Surrogate-model predictions

KSmS₂(0001)/Ca₂PI(0001)
functional: ML-estimated r2SCAN+rVV10
interfacial work of separation: 0.21 J/m^2

cubic La(100)/B₆O(011̄2)
functional: ML-estimated r2SCAN+rVV10
remark: this method failed a lab check: work of separation
interfacial work of separation: 3.67 J/m^2

MgTa₂O₆(100)/SrMg₂Sb₂(101̄1)
functional: ML-estimated r2SCAN+rVV10
interfacial work of separation: 0.64 J/m^2

P4/mmm TiAl(001) on Pnma MoO3(100)
functional: ML-estimated r2SCAN+rVV10
remark: this method failed a lab check: work of separation
interfacial work of separation: 4.67 J/m^2

MgF₂(101)/SrAgP(101̄0)
functional: ML-estimated r2SCAN+rVV10
interfacial work of separation: 0.38 J/m^2

Mo₂GaC(0001)/CaZn₂As₂(101̄1)
functional: ML-estimated r2SCAN+rVV10
remark: this method failed a lab check: work of separation
interfacial work of separation: 2.39 J/m^2

NbGe₂(0001)/LiPb(101̄1)
functional: ML-estimated r2SCAN+rVV10
interfacial work of separation: 1.55 J/m^2

Sr(001) on Ti-ended Ti2SC(0001) (211 MAX structure)
functional: ML-estimated r2SCAN+rVV10
remark: this method has passed no lab check, and failed one on pairs that react
interfacial work of separation: 1.57 J/m^2

R-3m MoB2(10-14) on Cmmm BiTi8O7(010)
functional: ML-estimated r2SCAN+rVV10
interfacial work of separation: 2.77 J/m^2

Fm-3m VN(100) on P6/mmm ZrB2(11-20)
functional: ML-estimated r2SCAN+rVV10
interfacial work of separation: 2.88 J/m^2

Pt(100)/Ra(110)
functional: ML-estimated r2SCAN+rVV10
interfacial work of separation: 3.08 J/m^2

TaB₂(0001)/ZnSnF₆(112̄0)
functional: ML-estimated r2SCAN+rVV10
remark: this method failed a lab check: work of separation
interfacial work of separation: 1.84 J/m^2

Rh₂P(111)/KAuO₂(011)
functional: ML-estimated r2SCAN+rVV10
remark: this method failed a lab check: work of separation
interfacial work of separation: 0.97 J/m^2

VB₂(101̄1)/Ti₈C₅(0001)
functional: ML-estimated r2SCAN+rVV10
interfacial work of separation: 4.7 J/m^2

TiAlN₂(110) [rock salt (100)]/BaMg₂P₂(101̄1)
functional: ML-estimated r2SCAN+rVV10
remark: this method failed a lab check: work of separation
interfacial work of separation: 0.72 J/m^2

Zr₂Ni(211)/NbGa₃(101)
functional: ML-estimated r2SCAN+rVV10
interfacial work of separation: 3.62 J/m^2